compound, space group, functional, elastic tensor component C11 [GPa]
K2AlP5O15, "P4/mbm, tetragonal", ML-r²SCAN+U, 89
V8Mo, "I4/mmm, tetragonal", ML-r2SCAN, 262
CoSb2, P21/c, ML-r2SCAN, 210
In4Ge8IrRh3, "Pmmm, orthorhombic", ML-r2SCAN, 180
olivine-type Fe2SiSe4, -, ML-r2SCAN, 89
La5PtCu2, "Pbam, orthorhombic", ML-r²SCAN+rVV10, 63
Sc3AgAu, C2/m, ML-r2SCAN, 129
Sc3Nb3GaNi5Rh12, "F-43m, cubic", ML-r2SCAN, 305
DyY6Al3Se4, I-42m, ML-r²SCAN+rVV10, 124
Y6GeS8, "Fm-3m, cubic", ML-r2SCAN, 173
Co3PdAu2In3, "P-62m, hexagonal", ML-r2SCAN, 185
Ce12Zr3TePbO34, P2/c, ML-r2SCAN, 249